Machine-learning estimates for real and hypothetical materials (not calculations)

We ran ML-r²SCAN on the Ge_Hg + Hg_Ge antisite pair in GeHg₂S₄Zn [I4̄2m] (charge: 0) and found that its energy to exchange two nearby atoms is 0.62 eV. When the Y_S + S_Y antisite pair in S₃Y₂ [R3̄m] (charge: 0) is calculated with ML-r2SCAN+rVV10, the energy to exchange two nearby atoms is 8.67 eV. We ran ML-r²SCAN on the Ge_Zn + Zn_Ge antisite pair in Ca₂Ge₃Zn₃ [P6̄m2] (charge: 0) and found that its energy to exchange two nearby atoms is 0.68 eV. We ran ML-r²SCAN on the Ni_Ga + Ga_Ni antisite pair in Ga₂GeNi₃ [Imma] (charge: 0) and found that its energy to exchange two nearby atoms is 1.42 eV. We ran ML-r²SCAN on the Ac_P + P_Ac antisite pair in AcLi₃P₂ [P3̄m1] (charge: 0) and found that its energy to exchange two nearby atoms is 6.20 eV. We ran ML-r²SCAN on Pt/V site exchange in PtTi₄V [C2/m] (charge: 0) and found that its energy to exchange two nearby atoms is 0.49 eV. When the Er_Cs + Cs_Er antisite pair in CsErO₂ [P6₃/mmc] (charge: 0) is calculated with ML-r²SCAN, the energy to exchange two nearby atoms is 4.92 eV. We ran ML-r²SCAN on the Ga_Rh + Rh_Ga antisite pair in GaRh [Pnma] (charge: 0) and found that its energy to exchange two nearby atoms is 2.34 eV.